Predictions of a model fitted to DFT.

With ML-r²SCAN+rVV10 with HSE06 band edges, we obtain for Pt3Sn(111) on Sr-ended SrHfO3(010) (orthorhombic perovskite structure) an n-type Schottky barrier height of 3.0 eV. Calculations on a film of Pd (111) on InTaO4 (−111) with ML-r²SCAN+rVV10 with HSE06 band edges yield an n-type Schottky barrier height of 2.5 eV. With ML-r²SCAN+rVV10 with HSE06 band edges, we obtain for a film of TiN (001) on BaSO4 (001) an n-type Schottky barrier height of 2.4 eV. With ML-r²SCAN+rVV10 with HSE06 band edges, we obtain for a film of Ru (0001) on LiYF4 (112) an n-type Schottky barrier height of 4.2 eV. With ML-r²SCAN+rVV10 with HSE06 band edges, we obtain for a film of Ti (0001) on brookite-structured TiO2 (110) an n-type Schottky barrier height of 0.2 eV. Calculations on a film of Ru (0001) on MgWO4 (−111) with ML-r²SCAN+rVV10 with HSE06 band edges yield an n-type Schottky barrier height of 1.0 eV. Calculations on a film of Cr (110) on KTaO3 (110) with ML-r²SCAN+rVV10 with HSE06 band edges yield an n-type Schottky barrier height of -0.3 eV. Calculations on a film of Pt (001) on K-terminated KMgF3 (001) with ML-r²SCAN+rVV10 with HSE06 band edges yield an n-type Schottky barrier height of 6.2 eV. With ML-r²SCAN+rVV10 with HSE06 band edges, we obtain for TiAl(101) on LiAlO2(100) (γ-LiAlO2 structure) an n-type Schottky barrier height of 2.1 eV. With ML-r²SCAN+rVV10 with HSE06 band edges, we obtain for a film of Na (110) on Hf-terminated SrHfO3 (010) an n-type Schottky barrier height of 0.9 eV. Calculations on a film of Bi (0001) on Zr-terminated SrZrO3 (010) with ML-r²SCAN+rVV10 with HSE06 band edges yield an n-type Schottky barrier height of 2.6 eV. Calculations on a film of Co (0001) on polar orthorhombic hafnia-structured HfO2 (210) with ML-r²SCAN+rVV10 with HSE06 band edges yield an n-type Schottky barrier height of 2.7 eV. Calculations on a film of Sn (100) on LaScO3 (001) with ML-r²SCAN+rVV10 with HSE06 band edges yield an n-type Schottky barrier height of 2.3 eV. Calculations on a film of Co (0001) on Sr-terminated SrZrO3 (010) with ML-r²SCAN+rVV10 with HSE06 band edges yield an n-type Schottky barrier height of 1.8 eV. With ML-r²SCAN+rVV10 with HSE06 band edges, we obtain for a film of Ti (0001) on WO3 (010) an n-type Schottky barrier height of 0.0 eV. With ML-r²SCAN+rVV10 with HSE06 band edges, we obtain for a film of RuAl (110) on ZrSiO4 (101) an n-type Schottky barrier height of 2.8 eV.